# Machine-learning estimates for real and hypothetical materials (not first-principles results)

We ran ML-r2SCAN on cubic YRuNb₃ (Pm-3m) and found that its shear modulus is 47.6 GPa.